Surrogate-model predictions (not first-principles results):

With ML-r2SCAN+rVV10 with HSE06 band edges, we obtain for rhombohedral Ga2O3 (01-12) contacted by TaO2 (100) (remark: this method failed a lab check) a barrier height ΦBn of 0.23 eV.
With ML-r²SCAN, we obtain for orthorhombic Mo3BiVMg2O15(1 0 1) surface (No. 42) a surface formation energy of 0.47 J m-2.